# ML estimates for possibly hypothetical materials

The (010) surface plane of ZnAg2GeS4 (Pc) was studied in ML-RPBE, where its adsorption energy of H by RPBE equals 1.0 eV.

Within an ML model of the study of adsorption in HSE06+D4 (starting from r²SCAN's structures), the (100) surface plane of HgTeO4 (Pbcn) is found to have an adsorption energy of OH by HSE06+D4 of 2.2 eV.

Within ML-DFT (r2SCAN), the (10-11) surface plane of Pt3Te2 (R32) is found to have an adsorption energy of H by r2SCAN of -0.1 eV.

Within ML-RPBE, the (102) surface of Y2Cu3Si (Pmm2) is found to have an adsorption energy of O by RPBE of -2.1 eV.

Within ML-RPBE, the (11-20) surface plane of ZnAgScP2 (P3m1) is found to have an adsorption energy of H by RPBE of 0.3 eV.

Within ML-RPBE, the (110) surface of SnO2 (Pnnm) is found to have an adsorption energy of OH by RPBE of 1.3 eV.

The (111) surface plane of Ru15Os5Ba4 (P4bm) was studied in an ML model of the study of adsorption in HSE06+D4 (starting from r²SCAN+rVV10's structures), where its adsorption energy of CO by HSE06+D4 equals -2.6 eV.

The (001) surface of ZnSn5O8 (I-4m2) was studied in an ML model of the study of adsorption in HSE06 (starting from r²SCAN's structures), where its adsorption energy of OH by HSE06 equals 1.1 eV.

The (102) surface of NiSiSb2 (I-42d) was studied in ML-RPBE, where its adsorption energy of H by RPBE equals -0.2 eV.

Within ML-RPBE, the (100) surface plane of In2Cd2Se5 (P21) is found to have an adsorption energy of O by RPBE of 2.2 eV.

Within ML-RPBE, the (010) surface plane of In2Mg2Ca (Cm) is found to have an adsorption energy of NH2 by RPBE of -0.9 eV.

Within ML-RPBE, the (001) surface of Y12Ni5Zn (Immm) is found to have an adsorption energy of C by RPBE of 1.3 eV.